crystal, symmetry, system, theory, remark, result
C18H24I2, P-1, -, ML-r2SCAN+rVV10, -, effective mass (holes) 4.8 mₑ
Mo3Ge2(10-10), "P63/mmc, No. 194", -, ML-DFT (r2SCAN), -, workfunction 4.75 eV
GeSbS, "P3m1, No. 156", -, ML-hybrid DFT (HSE06), -, predicted E_gap 0.00 eV
Sr2FeNbO6, "P4/mmm, No. 123", "Sr_Nb–Nb_Sr double antisite, charge: 0", ML-r2SCAN+U, -, formation energy of a pair of neighbouring anti-site defects 4.33 eV
fluorite-type PtIn2(110)/cubic Rb2S(111), -, -, ML-r2SCAN+rVV10, this method failed a lab check, interfacial work of separation 0.39 J/m2
CaHfGe2(031), "Pmmn, No. 59", -, ML-DFT (PBEsol), -, workfunction 3.83 eV
TaCuSi(010), "Cmcm, No. 63", -, ML-DFT (r2SCAN), -, surface energy 2.03 J/m2
CaNi4In6, "I-42m, No. 121", -, ML-DFT (r2SCAN), -, plasma energy ħω_p 2.58 eV
a-Si24.1Al14.1Sr3.3O30.4N28.1, -, -, ML-r2SCAN+rVV10, a learned potential made the glass, formation energy -2.12 eV atom⁻¹
Sr3BN3, P4/mmm, N on B's site, ML-hybrid DFT (HSE06), further charges may be stable, (0/−1) defect level above the top of the valence band 1.27 eV
CdIn2SnAs4, "I-42m, No. 121", at 300 K, ML-r2SCAN+rVV10, -, κ_L (isotopically pure) 11.7 W/mK
amorphous Si45Zr29Fe16B10, -, -, ML-DFT (r2SCAN), a learned potential made the glass, formation energy -0.38 eV atom⁻¹
HfV3O8, "Pca21, No. 29", -, ML-r2SCAN+U, -, G-modulus 90 GPa
PbSn4Te5, "R-3m, No. 166", -, ML-r2SCAN+rVV10, -, predicted E_gap 0.26 eV
GdCoTeO6, "P-31c, No. 163", -, ML-r2SCAN+U, -, effective mass (holes) 6.5 mₑ
Zr7Ni2Ge3Te6, "P63/mmc, No. 194", -, ML-DFT (r2SCAN), -, resistivity ρ at 300 K 76 μΩ·cm
AlIn6GaAs6P2, "Pba2, No. 32", -, ML-DFT (r2SCAN), -, effective mass (holes) 0.46 mₑ
FrAlSb6Te11, Cm, "Sb and Te on each other's sites, charge: 0", ML-r2SCAN+rVV10, -, formation energy of a pair of neighbouring anti-site defects 0.52 eV
SrPdB3, "I4mm, No. 107", "Pd_B–B_Pd double antisite, charge: 0", ML-DFT (r2SCAN), -, formation energy of a pair of neighbouring anti-site defects 1.36 eV
La3CoPt(10-2), "P21/c, No. 14", -, ML-DFT (r2SCAN), -, surface energy 0.74 J/m2
Ba2SiO4, "P21/c, No. 14", temperature: 300, ML-DFT (r2SCAN), -, mean κ_lat at 300 K with no phonon–isotope scattering (r2SCAN phonon BTE) 1.16 W/mK
vanadium in ruthenium at 600 K, -, -, ML-DFT (r2SCAN), -, grain-boundary segregation free energy ΔG_seg -0.18 eV
Cr3GaN, "P-4m2, No. 115", "neutral point defect V_N, N-rich", ML-DFT (r2SCAN), -, energy of formation 2.40 eV
CuAl2 deposited on O-terminated diamond(001), -, -, ML-r2SCAN with HSE06 band edges, this method failed a lab check, n-SBH 3.11 eV
"amorphous gallium-antimony-tellurium (19 at.% Ga, 37 at.% Sb and 44 at.% Te)", -, -, ML-r2SCAN+rVV10, a learned potential made the glass, mass density 5.72 g/cm^3
a-Al-Ta-Te-O (cation ratio Al:Ta:Te = 57:25:18), -, -, ML-DFT (r2SCAN), a learned potential made the glass, formation energy -2.77 eV atom⁻¹
D022 NbGa3(001)/cubic CuI(110) interface, -, -, ML-r2SCAN+rVV10 with HSE06 band edges, this method failed a lab check, n-SBH 1.60 eV
Ca0.5Pb0.5Zr0.25Hf0.75O3/LaLuO3 on PrScO3(001), -, -, an ML model of a dielectric-dependent hybrid + spin-orbit coupling, this method failed a lab check, barrier height for electrons going from Ca0.5Pb0.5Zr0.25Hf0.75O3 to LaLuO3 1.66 eV
Sc8Ge2B3Te3, "P2/c, No. 13", -, ML-DFT (r2SCAN), -, incompressibility 82 GPa
TbMo2, "P63/mmc, No. 194", -, ML-DFT (r2SCAN), -, G-modulus 32.2 GPa
ScAsO4, I41/amd, Si on As's site, ML-hybrid DFT (HSE06), further charges may be stable, (0/−1) defect level above the top of the valence band 0.94 eV
Sr5Ca5Mg2, "C2/m, No. 12", -, ML-DFT (r2SCAN), -, incompressibility 16.3 GPa